Estimates for ideal, clean interfaces

Compound  Method  Remark  Interfacial work of separation [J/m^2]
rhombohedral Ni3S2(21-31) on top of cubic Al(111)  ML-r2SCAN+rVV10  -  1.46
hexagonal Zr5Ge3(10-10) on top of tetragonal MgAs4(100)  ML-r2SCAN+rVV10  this method failed a lab check: work of separation  2.68
N-terminated tungsten carbide-type TaN(0001) with a Pt3Sn(111) overlayer  ML-r2SCAN+rVV10  this method has passed no lab check, and failed one on pairs that react  2.09
tetragonal Sn(100) on top of tetragonal HfSiO4(110)  ML-r2SCAN+rVV10  this method failed a lab check: work of separation  0.36